Crystal	Space group	System	Method	Defect formation enthalpy ΔH_f [eV]
V4Ti8KS8O2	I4/m	neutral missing S atom, S-rich	ML-r2SCAN	4.32